In place of calculations or measurements, all entries below give a machine-learned model's estimate of what the named method would yield. Some random noise has been added.

For reference, the ML-r2SCAN+rVV10 separation energy per unit area (after relaxation, impurity kept on the side that minimizes the energy) for A-type sesquioxide-type La2O3(0001) covered first with 2/3 ML of S and then with Nb(110) (remark: this method failed a lab check: a work of adhesion's change between two substrates) is 0.7 J/m2.
Based on ML-r2SCAN, the relaxed work of separation (cost per unit area of detaching the film, with the impurity on the more favourable face) for the Pt(001)/rutile-type RuO2(101) stack with 2/3 ML of S between the layers (remark: not checked against measurements) is estimated at about 0.1 J/m².
The ML-r2SCAN number for the interfacial work of separation (both surfaces relaxed, impurity retained by the one that binds it more strongly) of Nb(110) in contact with Ti-ended 211 MAX-type Ti2AlN(0001) across an interface containing 9.2 atoms/nm² of Ti (remark: not checked against measurements) is about 3.56 J/m2.
As for Mg(0001) on anti-rutile-type Ti2N(111) with Zr at 10.9 atoms per nm² where the two meet (remark: this method has passed no lab check, and failed one on pairs that react), the film-substrate work of separation (including relaxation, with the impurity remaining on the surface where it is more stable) with ML-r2SCAN+rVV10 comes out at 1.98 J/m2.
Going by ML-r2SCAN, the work of separation for a layer of Pd(111) on a substrate of Ti-ended TiB2(0001) (aluminium diboride structure) with 7.2e14 atoms/cm² of S sandwiched between them (remark: not checked against measurements) should be 1.0 J/m².
System: Ni(001) deposited over 0.20 ML of C on Ta-ended TaN(0001) (ε-TaN structure) (remark: this method has passed no lab check, and failed one on pairs that react); functional: ML-r2SCAN+rVV10; impurity-modified work of separation: 5.6 J/m2.
The ML-r2SCAN+rVV10 number for the film-substrate work of separation (including relaxation, with the impurity remaining on the surface where it is more stable) of the Pt(111)/scheelite-type SrMoO4(001) stack with Ti at 4.6 atoms per nm² between the layers (remark: this method failed a lab check: a work of adhesion's change between two substrates) is about 1.64 J/m².
What does ML-r2SCAN give for the relaxed adhesion energy (work per area to split the interface, minimized over which surface keeps the impurity) of Ru(0001) on B-ended ScB2(11-21) (aluminium diboride structure) with 0.55 ML of O trapped beneath the film (remark: not checked against measurements)? about 0.76 J/m².
